orthorhombic TaV5Mo6 [Immm] by ML-DFT-r2SCAN → electrical resistivity times electron MFP 6.9 ×10⁻¹⁶ Ω m²
CrC6B2H4SeCl [Ima2] by ML-r2SCAN+rVV10 and r2SCAN → maximum longitudinal piezoelectric modulus e 0.20 C m⁻²
tetragonal Sc5Co2Sb [I4/mcm] by ML-DFT-r2SCAN → modulus of elasticity 69 GPa
triclinic MnIn2CrO6 [P1] by ML-r2SCAN+U → B/G ratio 2.32